Estimates, from a fitted model

compound | ML-estimated band-gap energy [eV]
Ag₂CdSSiTe₃, 1.60
Au₂HgI₂, 2.05
AsLiS₄Zn [I-4], 2.62
Cd₂Hg₃Se₁₄Sr₃Ta₃, 1.87
O₅Rb₄Sc₂, 4.17
ClF₆Rb₂Sb, 4.77
Cs₂In₃NaSe₆, 2.47
Na1.2K0.8ZnSn2S6, 2.81
Rb₂HBrS₀.₄O₀.₆, 4.16
CCdClCsS₃, 3.71
CsK₂O₈V₂Y, 3.55
Sb1.75Bi0.25S3, 1.48
Yb₀.₀₅Sc₀.₉₅TlS₂, 1.48
GdInO₄Sr, 4.53
Ag₉Cs₂Te₇Tm, 0.72
Ir0.67S1.8O0.2, 1.24